Surrogate-model predictions for known or invented materials

| compound | symmetry | theory | plasmonic quality −ε1/ε2 at 633 nm |
|---|---|---|---|
| Mg₅Zr₃Nb₆Fe₁₀ | Pmmm | ML-r2SCAN | 0.1 |